OK so La2ThO5 has an ML-estimated energy of formation of -3.9 eV/atom.